Machine-learning estimates, not calculations

Crystal, Method, Remark, Work of separation [J/m²]
P63/mmc Ti2InN(0001) on Pnnm CuSe2(101), ML-estimated r2SCAN+rVV10, -, 4.4
Hf₅Al₃N(101̄0) [P6₃/mcm]/TaN(101̄1) [P6̄2m] junction, ML-estimated r2SCAN+rVV10, -, 3.2
Ti(0001) on a PbF₂(111) (fluorite type) substrate, ML-estimated r2SCAN+rVV10, this method failed a lab check: a work of adhesion's change between two substrates, 2.2
KNdTe₂(101̄4) [R3̄m]/Ca₄Bi₂O(001) [I4/mmm] junction, ML-estimated r2SCAN+rVV10, -, 0.8
P4/mmm TiAlN2(001) [rock salt (100)] on Cmme Pb2OClF(010), ML-estimated r2SCAN+rVV10, this method failed a lab check: work of separation, 0.7
MgTa₂O₆(100) [P4₂/mnm]/NaI(100) [Fm3̄m] junction, ML-estimated r2SCAN+rVV10, -, 0.5
MoO₂(100) [P4₂/mnm]/Ge(100) [Fd3̄m] junction, ML-estimated r2SCAN+rVV10, this method failed a lab check: work of separation, 1.2
MoSi₂(101) [I4/mmm]/Cs₂GeF₆(111) [Fm3̄m] junction, ML-estimated r2SCAN+rVV10, this method failed a lab check: work of separation, 0.4
NiF₂(110) [P4₂/mnm]/CdTe(110) [F4̄3m] junction, ML-estimated r2SCAN+rVV10, -, 0.6
Ag(100) [Fm3̄m]/Yb(100) [Fm3̄m] junction, ML-estimated r2SCAN+rVV10, -, 2
Pt(001) on a Ga₂O₃(112̄0) (corundum structure) substrate, ML-estimated r2SCAN+rVV10, this method failed a lab check: a work of adhesion's change between two substrates, 1.4
CuTe(001) [Pmmn]/CuSe₂(010) [Pnnm] junction, ML-estimated r2SCAN+rVV10, -, 0.3
P42/mnm MoO2(100) on Pm-3m ZrRu(100), ML-estimated r2SCAN+rVV10, -, 3.6
MoS₂(0001) [R3m]/BiInO₃(100) [Pna2₁] junction, ML-estimated r2SCAN+rVV10, -, 0.4
KH(100) [Fm3̄m]/AlP(110) [F4̄3m] junction, ML-estimated r2SCAN+rVV10, -, 0.5
Cu₂SnTe₃(101) [Imm2]/Ti₄O₅(101) [I4/m] junction, ML-estimated r2SCAN+rVV10, -, 2.1
CuZn(110) on ZrO2(001) (tetragonal zirconia structure), ML-estimated r2SCAN+rVV10, this method failed a lab check: a work of adhesion's change between two substrates, 0.7
RbI(110) [Fm3̄m]/TlCl(110) [Pm3̄m] junction, ML-estimated r2SCAN+rVV10, -, 0.3
Ag₂F(101̄0) [P3̄m1]/BaZrO₃(100) [Pm3̄m] junction, ML-estimated r2SCAN+rVV10, this method failed a lab check: work of separation, 1.5
AgLaOS(102) [P4/nmm]/KCl(100) [Fm3̄m] junction, ML-estimated r2SCAN+rVV10, -, 0.4
Pnma NiGe(101) on Cmc21 Cs2Se3(110), ML-estimated r2SCAN+rVV10, this method failed a lab check: work of separation, 0.9
YSi(010) [Cmcm]/NbAu₂(101̄0) [P6/mmm] junction, ML-estimated r2SCAN+rVV10, -, 2.8
Ac(100) [Fm3̄m]/Zr₃Te(100) [I4̄] junction, ML-estimated r2SCAN+rVV10, -, 2.2
Ni₃P(110) [I4̄]/Rh(111) [Fm3̄m] junction, ML-estimated r2SCAN+rVV10, -, 3.5
GaN(112̄0) [P6₃mc]/CaSnO₃(100) [Pnma] junction, ML-estimated r2SCAN+rVV10, -, 1.8
Al₃Sc(111) on an YF₃(001) (β-YF3 type) substrate, ML-estimated r2SCAN+rVV10, this method failed a lab check: a work of adhesion's change between two substrates, 0.8
P42/mnm MoO2(100) on Pnnm Pd2B(101), ML-estimated r2SCAN+rVV10, -, 1.7
HfB₂(0001) [P6/mmm]/Nb(110) [Im3̄m] junction, ML-estimated r2SCAN+rVV10, -, 6.7
Ir₃Si₄(100) [Pnma]/Fe₃Al(100) [Fm3̄m] junction, ML-estimated r2SCAN+rVV10, -, 4.2
Pmmn Ag3Sn(021) on P63/mmc Ti(10-10), ML-estimated r2SCAN+rVV10, -, 3.3
TaSe₃(001) [P2₁/m]/Cu₆Sn₅(100) [C2/c] junction, ML-estimated r2SCAN+rVV10, -, 0.9
Ga(010) on a VSi-terminated V₃Si(001) (A15 type) substrate, ML-estimated r2SCAN+rVV10, "this method has passed no lab check, and failed one on pairs that react", 3